Q: What does ML-r²SCAN on a learned potential's paths give for V_Mo migration in Mo2B (I4/mcm) (path: the easiest)?
A: The diffusion barrier is 2.12 eV.